Properties predicted by machine learning for materials that may not exist (not calculations)

At the ML-DFT-r2SCAN level, monoclinic K$_3$GaAc$_2$O$_6$ (potassium gallium actinium oxide) (C2/m) shows a predicted SOC-corrected minimum direct gap of 3.0 eV.
At the ML-r2SCAN+rVV10 level, DySF (P4/nmm) (remark: 4f levels left out) shows a predicted SOC-corrected minimum direct gap of 1.5 eV.
At the ML-DFT-HSE06 level, orthorhombic HgCd$_2$S$_3$ (mercury cadmium sulfide) (Cmc2$_1$) shows a predicted SOC-corrected minimum direct gap of 1.6 eV.
According to ML-DFT-r2SCAN, orthorhombic Ag$_2$CdSiSe$_2$O$_2$ (Fmm2) has a predicted SOC-corrected minimum direct gap of 0.8 eV.